Surrogate-model predictions

Compound  Method  Remark  Result
orthorhombic Cu3Sn (100)/hexagonal ZnO (10-10) junction  estimated r2SCAN+rVV10  this method failed a lab check: work of separation  ideal work of separation (W_sep) 1.29 J m-2
I4/mmm Gd2BiO2(001) on R-3 CaSnO3(10-14)  estimated r2SCAN+rVV10  this method failed a lab check: work of separation  ideal work of separation (W_sep) 2.8 J m-2
Pm-3m YMg(110) on Pm-3m SrTiO3(100)  estimated r2SCAN+rVV10  this method failed a lab check: work of separation  ideal work of separation (W_sep) 1.95 J m-2
orthorhombic CaBr2 (110)/rhombohedral RbDyO2 (10-14) junction  estimated r2SCAN+rVV10  -  ideal work of separation (W_sep) 0.36 J m-2
orthorhombic ZrSi (001)/orthorhombic W2C (010) junction  estimated r2SCAN+rVV10  -  ideal work of separation (W_sep) 4.34 J m-2
hexagonal Ru (0001)/L12 NbRh3 (111) junction  estimated r2SCAN+rVV10  -  ideal work of separation (W_sep) 5.78 J m-2
fcc Co (110)/orthorhombic LaOS (201) junction  estimated r2SCAN+rVV10  this method failed a lab check: work of separation  ideal work of separation (W_sep) 1.78 J m-2
CuZn (110)/α-cristobalite-type SiO2 (001) interface  estimated r2SCAN+rVV10  this method failed a lab check: a work of adhesion's change between two substrates  separation work 1.51 J m-2
P42/mnm TaO2(100) on P63/mmc Ti(0001)  estimated r2SCAN+rVV10  -  ideal work of separation (W_sep) 4.01 J m-2
Au(001) on Ta-ended Ta2AlC(0001) (211 MAX structure)  estimated r2SCAN+rVV10  this method has passed no lab check, and failed one on pairs that react  separation work 4.15 J m-2
hexagonal Sr (10-11)/tetragonal MoO2 (100) junction  estimated r2SCAN+rVV10  -  ideal work of separation (W_sep) 2.43 J m-2
tetragonal Hf2Si (101)/orthorhombic NiGe (011) junction  estimated r2SCAN+rVV10  -  ideal work of separation (W_sep) 3.08 J m-2
C15 HfMo2 (110)/cubic ScNiSb (110) junction  estimated r2SCAN+rVV10  this method failed a lab check: work of separation  ideal work of separation (W_sep) 3.13 J m-2
c-BN (111)A/tetragonal SrHBr (001) junction  estimated r2SCAN+rVV10  -  ideal work of separation (W_sep) 0.65 J m-2
I41md NbP(001) on P-3m1 Ta2C(01-11)  estimated r2SCAN+rVV10  -  ideal work of separation (W_sep) 4.14 J m-2
Pm-3m CuAu3(111) on P-3m1 Ti2O(01-11)  estimated r2SCAN+rVV10  -  ideal work of separation (W_sep) 2.96 J m-2
Immm CsO(011) on Fd-3m Si(100)  estimated r2SCAN+rVV10  -  ideal work of separation (W_sep) 0.38 J m-2
α-Pt2Si (101)/cubic TbHg (100) junction  estimated r2SCAN+rVV10  -  ideal work of separation (W_sep) 3.55 J m-2
P63/mmc Tm(0001) on P63/mmc Mo2GaC(10-12)  estimated r2SCAN+rVV10  -  ideal work of separation (W_sep) 3.79 J m-2
Pm-3m LaB6(111) on Pmn21 AgCu2PS4(110)  estimated r2SCAN+rVV10  this method failed a lab check: work of separation  ideal work of separation (W_sep) 0.89 J m-2
fluorite-type NiSi2 (110)/tetragonal CuInS2 (110) junction  estimated r2SCAN+rVV10  this method failed a lab check: work of separation  ideal work of separation (W_sep) 1.31 J m-2
tetragonal Sn (110)/TiO2 (100) (P42/mnm) junction  estimated r2SCAN+rVV10  this method failed a lab check: work of separation  ideal work of separation (W_sep) 0.52 J m-2
cubic RbF (100)/SiO2 (001) (P41212) junction  estimated r2SCAN+rVV10  -  ideal work of separation (W_sep) 1.07 J m-2
P63/mmc Cd(0001) on P21/m HfTe3(001)  estimated r2SCAN+rVV10  -  ideal work of separation (W_sep) 0.63 J m-2
cubic LaRu2 (100)/rhombohedral YI3 (0001) junction  estimated r2SCAN+rVV10  this method failed a lab check: work of separation  ideal work of separation (W_sep) 0.55 J m-2
Fd-3m Ge(100) on C2/m Sb2AsS2(20-1)  estimated r2SCAN+rVV10  -  ideal work of separation (W_sep) 0.6 J m-2
hexagonal Ta3AlC2 (0001)/orthorhombic BiTi8O7 (010) junction  estimated r2SCAN+rVV10  -  ideal work of separation (W_sep) 3.58 J m-2
cubic LuS (100)/tetragonal CoGa3 (001) junction  estimated r2SCAN+rVV10  -  ideal work of separation (W_sep) 1.9 J m-2
rock-salt MgO (100)/orthorhombic BaCeO3 (001) junction  estimated r2SCAN+rVV10  -  ideal work of separation (W_sep) 0.85 J m-2
TiSi2 (001) (Fddd)/tetragonal LaOF (100) junction  estimated r2SCAN+rVV10  this method failed a lab check: work of separation  ideal work of separation (W_sep) 1.4 J m-2
rhombohedral Bi2Te2Se (0001)/rhombohedral SnSb2Te4 (0001) junction  estimated r2SCAN+rVV10  -  ideal work of separation (W_sep) 0.3 J m-2
Fd-3m LaPt2(110) on Pm-3m TmIn3(110)  estimated r2SCAN+rVV10  -  ideal work of separation (W_sep) 2.64 J m-2